Estimated by a model fitted to DFT

ML-estimated HSE06 hybrid DFT run on zinc-blende GaSb in F-43m, #216, vacancy-assisted diffusion of substitutional Cd on Ga sites, 4- charge state finished: migration barrier = 2.21 eV
ML-predicted r2SCAN meta-GGA run on ZnTe in F-43m, Ta migration by the vacancy mechanism, zinc-blende, on Zn's site, paired with a vacancy of Zn, charge -2 finished: migration barrier = 1.6 eV
surrogate r2SCAN meta-GGA run on Y3Al5O12 in Ia-3d, Ni migration by the interstitial mechanism, garnet, charge +3 finished: migration barrier = 0.96 eV
surrogate HSE06 hybrid DFT run on MgO in Fm-3m, Cl migration by the vacancy mechanism, rock-salt, on O's site, paired with a vacancy of O, charge +1 finished: migration barrier = 4.83 eV
estimated r2SCAN meta-GGA run on 4H-SiC in P63mc, #186, Ru_i diffusion, 4+ charge state finished: migration barrier = 3.04 eV
ML-predicted r2SCAN meta-GGA run on SnO2 in P42/mnm, H migration by the interstitial mechanism, rutile, charge -1 finished: migration barrier = 0.72 eV
ML-predicted r2SCAN meta-GGA run on InGaZnO4 in P2/m, W migration by the interstitial mechanism, ordered crystalline, charge +3 finished: migration barrier = 1.19 eV
surrogate HSE06 hybrid DFT run on zinc-blende BN in F-43m, #216, Be_i diffusion, neutral charge state finished: migration barrier = 1.07 eV
ML-predicted r2SCAN meta-GGA run on Y2O3 in Ia-3, B migration by the interstitial mechanism, bixbyite, charge +3 finished: migration barrier = 2 eV
ML-estimated r2SCAN meta-GGA run on fluorite-type CaF2 in Fm-3m, #225, Br_i diffusion, 1+ charge state finished: migration barrier = 1.09 eV
ML-predicted HSE06 hybrid DFT run on GaAs in F-43m, Nb migration by the vacancy mechanism, zinc-blende, on Ga's site, paired with a vacancy of Ga, charge -1 finished: migration barrier = 2.09 eV
surrogate r2SCAN meta-GGA run on Ru in P63/mmc, Na migration by the vacancy mechanism, hcp, on Ru's site, paired with a vacancy of Ru finished: migration barrier = 2.45 eV
surrogate HSE06 hybrid DFT run on bixbyite Sc2O3 in Ia-3, #206, vacancy-assisted diffusion of substitutional F on O sites, 3+ charge state finished: migration barrier = 1.06 eV
ML-estimated r2SCAN meta-GGA run on β-Ga2O3 in C2/m, #12, Se_i diffusion, neutral charge state finished: migration barrier = 0.42 eV
surrogate r2SCAN meta-GGA run on corundum Al2O3 in R-3c, #167, vacancy-assisted diffusion of substitutional Te on O sites, 2+ charge state finished: migration barrier = 3.38 eV
surrogate HSE06 hybrid DFT run on tetragonal ZrO2 in P42/nmc, #137, Au_i diffusion, 1- charge state finished: migration barrier = 1.3 eV
estimated r2SCAN meta-GGA run on Cu2O in Pn-3m, W migration by the interstitial mechanism, cuprite, charge +1 finished: migration barrier = 1.04 eV
surrogate r2SCAN meta-GGA run on HfO2 in P21/c, C migration by the interstitial mechanism, monoclinic, charge +2 finished: migration barrier = 1.37 eV
surrogate r2SCAN meta-GGA run on YOF in R-3m, W migration by the interstitial mechanism, rhombohedral, charge +3 finished: migration barrier = 1.79 eV
ML-HSE06 hybrid DFT run on SiO2 in P3221, Au migration by the interstitial mechanism, α-quartz, charge +3 finished: migration barrier = 0.75 eV
ML-r2SCAN meta-GGA run on zircon-type ZrSiO4 in I41/amd, #141, vacancy-assisted diffusion of substitutional Se on O sites, 2+ charge state finished: migration barrier = 3.01 eV
ML-estimated r2SCAN meta-GGA run on orthorhombic Si2N2O in Cmc21, #36, Sn_i diffusion, 2+ charge state finished: migration barrier = 0.87 eV
ML-r2SCAN meta-GGA run on bulk 2H-WSe2 in P63/mmc, #194, As_i diffusion, 1- charge state finished: migration barrier = 1.1 eV
ML-HSE06 hybrid DFT run on wurtzite ZnO in P63mc, #186, vacancy-assisted diffusion of substitutional Mo on Zn sites, 1- charge state finished: migration barrier = 1.51 eV
ML-estimated r2SCAN meta-GGA run on wurtzite GaN in P63mc, #186, Ni_i diffusion, 1+ charge state finished: migration barrier = 0.82 eV
ML-predicted r2SCAN meta-GGA run on rhombohedral AlLaO3 in R-3c, #167, Zr_i diffusion, 2+ charge state finished: migration barrier = 1.85 eV
ML-r2SCAN meta-GGA run on In2O3 in Ia-3, W migration by the interstitial mechanism, bixbyite, charge +1 finished: migration barrier = 1.5 eV
surrogate r2SCAN meta-GGA run on ordered zinc-blende Si0.5Ge0.5 in F-43m, #216, interstitial vanadium diffusion, 2+ charge state finished: migration barrier = 1.48 eV
ML-estimated r2SCAN meta-GGA run on rutile TiO2 in P42/mnm, #136, Mn_i diffusion, 1+ charge state finished: migration barrier = 0.93 eV
ML-r2SCAN meta-GGA run on zinc-blende CdTe in F-43m, #216, Ge_i diffusion, 2+ charge state finished: migration barrier = 0.79 eV
ML-r2SCAN meta-GGA run on rock-salt TiC in Fm-3m, #225, vacancy-assisted diffusion of substitutional Ru on C sites finished: migration barrier = 4.82 eV
estimated r2SCAN meta-GGA run on zinc-blende ZnSe in F-43m, #216, Br_i diffusion, 1- charge state finished: migration barrier = 0.76 eV